{"compound": "TlPbInBr6", "space_group": "P-31c", "method": "ML-r²SCAN+rVV10", "estimated least direct gap with spin-orbit coupling [eV]": 2.49}
{"compound": "Cs2NaRhH6", "space_group": "P-3m1, No. 164", "method": "ML-HSE06", "estimated band gap with spin-orbit coupling [eV]": 4.17}
{"compound": "Y2ScMo3N9", "space_group": "P2_1, No. 4", "method": "ML-r2SCAN", "elastic constant (C66) [GPa]": 56.0}
{"compound": "CaY11Mg3V6Ga12", "space_group": "C2/m", "method": "ML-r2SCAN", "elastic constant (C12) [GPa]": 49}